Surrogate-model predictions for known or invented materials (not calculations).

| crystal | method | remark | formation energy relative to the pure elements [eV/atom] |
|---|---|---|---|
| amorphous gallium-indium-sulfur (65 at.% Ga, 12 at.% In and 23 at.% S) | ML-r²SCAN+rVV10 | a learned potential made the glass | -0.16 |